Machine-learning estimates, not calculations

| formula | system | functional | remark | (3−/4−) CTL above the VBM [eV] |
|---|---|---|---|---|
| baddeleyite-type HfO$_2$ | substitutional K on the Hf site paired with substitutional Ti on the Hf site | ML-estimated HSE | shallow levels aren't counted | 4.75 |